Estimates, from a fitted model

For each compound: ML-estimated elastic constant C12 [GPa]; ML-estimated thermal conductivity κ [W/(m K)]
Yb2Zr2O7: 103, 2.51
Li7SrBi2B15O30: 30.4, 2.26
Sc11Rh4: 72, 2.84
RbAlSe2: 12.5, 1.19
Nd2Zn4FeGe2: 53, 11.8
IrCo2 [P6/mmm]: 184, 63
Mg2Zr3SiC3: 77, 19.1
Sr3Sc2O5Br2: 67, 2.33
Pb0.6Ge0.4: 28.5, 2.83
Mg0.99Mn0.01O2H2: 42.6, 15.7
CeNiRh: 100, 5.5
CuNiPd: 128, 99
HBrO3: 13.2, 1.47
SrAl13: 43.5, 43.6
YbAl2.94Fe0.06: 21.2, 28.1
Co4Ge3C5: 148, 26.5
Rb4PbPt6: 47.5, 11.5
Co2O: 129, 18.6
molybdenum monocarbide: 225, 130
CdPdF4: 77, 2.26
Cs2SI6: 9.5, 0.52
Sr3LaSb3O12: 92, 1.76
Tb3MgCl7F4: 31.8, 1.24
RuS3: 45.3, 11.8
ZnFe4: 120, 37.5
YS13: 8.3, 1.61
La0.69Y0.31: 22.8, 9.7
SnF9: 7.4, 1.90
CaBrO: 25.5, 2.65
HfCd2: 58, 21.0
CuBrCl: 15.3, 1.71
Co2RuVO6 [R-3]: 129, 3.70